{"compound": "CaNb2O6(110) with a PdGe(101) overlayer", "method": "ML-r2SCAN+rVV10", "remark": "this method failed a lab check", "work of separation per unit area [J/m²]": 0.81}
{"compound": "Fddd RuGa2(001) on Pnma SnSe(100)", "method": "ML-r2SCAN+rVV10", "remark": "this method failed a lab check", "work of separation per unit area [J/m²]": 1.11}
{"compound": "P-3m1 PtTe2(0001) on F-43m CdSe(110)", "method": "ML-r2SCAN+rVV10", "remark": "this method failed a lab check", "work of separation per unit area [J/m²]": 0.29}
{"compound": "MoN(10-10) with an In(101) overlayer, fit 3", "method": "ML-r2SCAN+rVV10", "remark": "this method failed a lab check", "work of separation per unit area [J/m²]": 1.74}
{"compound": "P63/mmc MnAs(10-10) on P63/m Sr3GaN3(0001)", "method": "ML-r2SCAN+rVV10", "remark": "this method failed a lab check", "work of separation per unit area [J/m²]": 1.04}
{"compound": "ZnSnP2(101) with a Ti5Si4(001) overlayer", "method": "ML-r2SCAN+rVV10", "remark": "this method failed a lab check", "work of separation per unit area [J/m²]": 2.40}
{"compound": "LaInO3(100) with a SiO2(001) (P4_12_12) overlayer", "method": "ML-r2SCAN+rVV10", "remark": "this method failed a lab check", "work of separation per unit area [J/m²]": 2.60}
{"compound": "I4/mmm Sr2TiO4(001) on Pm-3m BaSnO3(110), fit 2", "method": "ML-r2SCAN+rVV10", "remark": "this method failed a lab check", "work of separation per unit area [J/m²]": 0.76}